Approximate values from a learned model for known or invented materials (not simulated directly).

Q: What does ML-DFT-r2SCAN give for Sr<sub>2</sub>CoZn<sub>6</sub> [P-3m1]?
A: The electronic density of states at the Fermi level N(E<sub>F</sub>) is 0.429 per eV per atom.

Q: What does ML-DFT-r2SCAN give for NaSi<sub>6</sub>N<sub>6</sub> [P3m1]?
A: The cohesive energy is 5.49 eV atom⁻¹.

Q: What does ML-DFT-r2SCAN give for VNi<sub>6</sub>Ga [P4/mmm]?
A: The ε<sub>2</sub>^inter(1.5 eV) is 65.

Q: What does ML-DFT-r2SCAN give for Fe3RhPd [I4mm]?
A: The R(450 nm) is 56.3 %.

Task: estimate the ML-DFT-r2SCAN result for Hf<sub>4</sub>NiGa [Immm].
Answer: ε<sub>2</sub>^inter(1.25 eV) 34.5

Task: estimate the ML-r2SCAN+U result for Ca2Ti3O8 [P63].
Answer: phonon free energy F<sub>ph</sub>(200 K) 58.9 meV per atom

Task: estimate the ML-DFT-r2SCAN result for IrSbS [Pca2<sub>1</sub>].
Answer: stabilisation energy of the hole polaron 8.0 meV

Q: What does ML-r2SCAN+U shifted to the HSE06 gap give for Sc<sub>2</sub>As<sub>5</sub>O<sub>15</sub> [Pc]?
A: The long-wavelength index of refraction is 1.83.